Learned estimates of DFT results for materials that may not exist.

ML-r2SCAN meta-GGA gives Cu2BaSiSe2S2 [Pmn21] a clamped-ion permittivity ε<sub>∞</sub> computed with the r2SCAN functional of 6.6.

ML-r2SCAN meta-GGA predicts that Ag4SnGePb2S8 [I-4m2] has a clamped-ion permittivity ε<sub>∞</sub> computed with the r2SCAN functional of 9.

ML-r2SCAN meta-GGA predicts that NH<sub>4</sub>MnBr<sub>3</sub> [No. 173] has a clamped-ion permittivity ε<sub>∞</sub> computed with the r2SCAN functional of 3.3.

ML-PBEsol+U gives LTT NiLa<sub>2</sub>O<sub>4</sub> an optical dielectric constant of 5.4.

ML-HSE06 hybrid DFT gives AlFe4AgF18 [P21/c] an optical dielectric constant of 2.8.

ML-HSE06 hybrid DFT gives Y<sub>3</sub>Si<sub>6</sub>N<sub>11</sub> [No. 100] an optical dielectric constant of 4.6.

ML-r2SCAN meta-GGA gives Al<sub>2</sub>Si<sub>2</sub>O<sub>7</sub> [No. 41] an optical dielectric constant of 2.5.

ML-r2SCAN meta-GGA predicts that Na<sub>2</sub>RbPO<sub>4</sub> [No. 139] has an optical dielectric constant of 2.4.

ML-r2SCAN meta-GGA gives Ba12Pt6Zr5TiO36 [I-42m] an optical dielectric constant of 5.4.

ML-r2SCAN meta-GGA gives NaBiS2 [P2/c] a clamped-ion permittivity ε<sub>∞</sub> computed with the r2SCAN functional of 9.

ML-r2SCAN meta-GGA predicts that TiAlScBeO<sub>6</sub> [No. 9] has a clamped-ion permittivity ε<sub>∞</sub> computed with the r2SCAN functional of 4.3.

ML-HSE06 hybrid DFT predicts that TiMnGd<sub>2</sub>O<sub>6</sub> [No. 14] has an optical dielectric constant of 4.8.